Within ML-DFT-r2SCAN, intermetallic PdAg<sub>4</sub>Cu<sub>4</sub> in I4/mmm, No. 139 is found to have an elastic tensor component C<sub>33</sub> of 160 GPa.
Within ML-DFT-r2SCAN, cobalt niobium selenide (CoNb<sub>3</sub>Se<sub>8</sub>) in Pmm2, No. 25 is found to have an elastic tensor component C<sub>33</sub> of 60 GPa.
Within ML-DFT-r2SCAN, Lu5FeSb2 in Pnma is found to have an elastic tensor component C<sub>33</sub> of 107 GPa.
platinum gallium arsenide (Pt<sub>5</sub>Ga<sub>2</sub>As) in Pbam, No. 55 was studied in ML-DFT-r2SCAN, where its elastic tensor component C<sub>33</sub> equals 241 GPa.
SnAg<sub>6</sub>Zn<sub>3</sub>I<sub>7</sub>F<sub>9</sub> in P-1, No. 2 was studied in ML-DFT-r2SCAN, where its elastic tensor component C<sub>33</sub> equals 39 GPa.
barium yttrium bismuth oxide (Ba<sub>2</sub>YBi<sub>3</sub>O<sub>8</sub>) in P4/mmm, No. 123 was studied in ML-r2SCAN+U, where its elastic tensor component C<sub>33</sub> equals 140 GPa.
Within ML-r2SCAN+rVV10, AgAs<sub>2</sub>O<sub>6</sub> in P2<sub>1</sub>/c, No. 14 is found to have an elastic tensor component C<sub>33</sub> of 142 GPa.
Within ML-DFT-r2SCAN, lanthanum rhenium copper germanide (La<sub>2</sub>Re<sub>3</sub>CuGe<sub>4</sub>) in P-4m2, No. 115 is found to have an elastic tensor component C<sub>33</sub> of 204 GPa.